Rough figures, taken from calculations and perturbed at random.

The approximate HSE06 with spin–orbit coupling data give the E$_{seg}$ relative to the bulk for substitutional As on Si site 1 of plane 3, with 4 Si nearest neighbors, in sample 3 of an amorphous Pt$_{0.50}$Si$_{0.50}$ contact to Si as -0.98 eV.
Property: E$_{seg}$ relative to the bulk; system: arsenic incorporated in the film on the Si site surrounded by 2 Ti and 4 Si atoms (site 1) in wide sample 4 of silicon contacted with amorphous Ti$_{0.50}$Si$_{0.50}$; approximate HSE06 with spin–orbit coupling value: -1.33 eV.
Here the E$_{seg}$ relative to the bulk for wide model 5 of the a-Ti$_{0.50}$Si$_{0.50}$/Si interface with P_Si in plane 4 (site 7, 4 Si in the first shell) is given by approximate HSE06 with spin–orbit coupling as about -0.46 eV.
Modelling Al substituting for Ge in an amorphous Ti$_{0.50}$(Si,Ge)0.50 contact film on Si$_{0.5}$Ge$_{0.5}$ (sample 3, site 13, 8 Ti and 1 Si neighbors) with approximate HSE06 (VASP, unrelaxed, k points: 2), one finds that the E$_{seg}$ relative to the bulk is about 0.2 eV.
For a system consisting of P for Si in plane 1 (site 1, with 3 Ti, 2 Ge and 1 Si as neighbours) at a contact of amorphous Ti0.62(Si,Ge)0.38 on Si0.5Ge0.5, sample 3, the approximate r2SCAN (VASP, unrelaxed) E$_{seg}$ relative to the bulk is -1.3 eV.
Modelling Ga for Si in plane 2 (site 3, with 2 Ge and 2 Si as neighbours) at a contact of amorphous Ti0.50(Si,Ge)0.50 on Si0.5Ge0.5, wide sample 6 with approximate r2SCAN (Ansatz, on VASP's structure), one finds that the E$_{seg}$ relative to the bulk is about -0.01 eV.
Note that the approximate HSE06 with spin–orbit coupling E$_{seg}$ relative to the bulk for substitutional As on Si site 5 (7 Ti and 1 Si neighbors) in the film of the amorphous Ti$_{0.50}$Si$_{0.50}$/Si contact (sample 4) is -1.26 eV.
The entry for wide sample 3 of the Si/amorphous Ti$_{0.50}$Si$_{0.50}$ interface with Ga in place of Si at site 6 of layer 2 (surrounded by 2 Ti and 4 Si) records the approximate HSE06 with spin–orbit coupling E$_{seg}$ relative to the bulk as -1.44 eV.
We consider substitutional Ga on Si site 4 of plane 3, with 4 Si nearest neighbors, in sample 2 of an amorphous Ti$_{0.33}$Si$_{0.67}$ contact to Si, for which the approximate r2SCAN (VASP, relaxed) E$_{seg}$ relative to the bulk is -0.66 eV.
If approximate HSE06 (VASP, unrelaxed) is used for the P dopant occupying Si site 2 in plane 2 of an amorphous Ti$_{0.50}$Si$_{0.50}$ contact to Si (1 Ti and 4 Si nearest neighbors, sample 26), the resulting E$_{seg}$ relative to the bulk is about -0.21 eV.
We consider As for Si in plane 2 (site 3, with 1 Ti, 2 Ge and 2 Si as neighbours) at a contact of amorphous Ti0.62(Si,Ge)0.38 on Si0.5Ge0.5, sample 2, for which the approximate r2SCAN (Ansatz, on VASP's structure, k points: 4) E$_{seg}$ relative to the bulk is about -0.65 eV.
Checked the approximate HSE06 with spin–orbit coupling E$_{seg}$ relative to the bulk for S substituting for Ge in plane 5 (site 3, 1 Ge and 3 Si neighbors) at the a-Ti$_{0.50}$(Si,Ge)0.50/Si$_{0.5}$Ge$_{0.5}$ interface, sample 4 and got about -0.52 eV.
Density functional theory with approximate r2SCAN (VASP, relaxed) puts the E$_{seg}$ relative to the bulk for substitutional B on Si site 1 of plane 2, with 4 Si nearest neighbors, in sample 3 of an amorphous Zr$_{0.50}$Si$_{0.50}$ contact to Si at about -0.7 eV.
If approximate r2SCAN (VASP, unrelaxed, k points: 2) is used for As in a void on the film side of the a-Ti$_{0.50}$(Si,Ge)0.50/Si$_{0.5}$Ge$_{0.5}$ interface (sample 17, site 3, coordinated by 3 Ti, 2 Ge and 2 Si), the resulting E$_{seg}$ relative to the bulk is about 0.05 eV.
Based on approximate r2SCAN (VASP, unrelaxed, k points: 4), the E$_{seg}$ relative to the bulk for As for Si in plane 1 (site 1, with 3 Ti, 2 Ge and 1 Si as neighbours) at a contact of amorphous Ti0.62(Si,Ge)0.38 on Si0.5Ge0.5, sample 3 is estimated at -1.64 eV.
